A fitted model's guesses for real and hypothetical materials:

We ran ML-r²SCAN on Bi₃SbTe₆ (C2/m, No. 12) and found that its ΔH_f is -0.20 eV/atom. When BPNF₉ (P1, No. 1) is calculated with ML-r²SCAN, the ε_elec from r2SCAN is 1.86.